Surrogate-model predictions

estimated r2SCAN+rVV10 predicts that a LaZn (111) [Pm-3m]/Ag (111) [Fm-3m] junction has a work per unit area to separate the interface into two free surfaces of 2 J/m2.